Machine-learning estimates, not calculations

Crystal & Functional & Remark & Result \\
\hline
Im-3m V(111) on R-3m RbSmSe2(0001) & ML-r2SCAN+rVV10 & this method failed a lab check: work of separation & separation work 0.49 J/m² \\
Cmce CoGe2(110) on Fm-3m Al(111) & ML-r2SCAN+rVV10 & - & separation work 2.61 J/m² \\
cubic ZrIr$_3$ (111)/cubic RbAu (110) interface & ML-r2SCAN+rVV10 & this method failed a lab check: work of separation & separation work 1.58 J/m² \\
Fm-3m Co2MnAl(100) on Fm-3m LaSb(100) & ML-r2SCAN+rVV10 & - & separation work 2.15 J/m² \\
P-421c Pd4Se(110) on I4/mmm NbGa3(001) & ML-r2SCAN+rVV10 & - & separation work 3.51 J/m² \\
P6/mmm ThIr5(0001) on R-3m Ba2PCl(0001) & ML-r2SCAN+rVV10 & this method failed a lab check: work of separation & separation work 1.06 J/m² \\
I4/mcm Co2B(101) on Fm-3m HfN(100) & ML-r2SCAN+rVV10 & - & separation work 3.65 J/m² \\
orthorhombic Sb$_2$S$_3$ (101)/fluorite CaF$_2$ (110) interface & ML-r2SCAN+rVV10 & - & separation work 0.29 J/m² \\
Ce (111) deposited on LiNbO$_3$ (11$\bar{2}$0) & ML-r2SCAN+rVV10 & this method failed a lab check: a work of adhesion's change between two substrates & ideal work of separation (W$_{sep}$) 2.02 J/m² \\
tetragonal FePt (100)/cubic ZnSe$_2$ (110) interface & ML-r2SCAN+rVV10 & this method failed a lab check: work of separation & separation work 1.91 J/m² \\
CrB-type NiB (111)/hexagonal BN (0001) interface & ML-r2SCAN+rVV10 & this method failed a lab check: work of separation & separation work 0.37 J/m² \\
Be (0001) deposited on MgAl$_2$O$_4$ (001) & ML-r2SCAN+rVV10 & this method failed a lab check: a work of adhesion's change between two substrates & ideal work of separation (W$_{sep}$) 0.65 J/m² \\